Values estimated by a neural network for possibly hypothetical materials:

Task: estimate the ML-DFT-r2SCAN result for the (11-3) surface of BaLaP4Ir6 (space group C2/m).
Answer: surface energy 1.11 J/m2

Task: estimate the ML-r²SCAN+rVV10 with HSE06 band edges result for tetragonal Cr5B3 (001) deposited on orthorhombic Ag2SiO3 (010) (remark: this method failed a lab check).
Answer: electron barrier 0.33 eV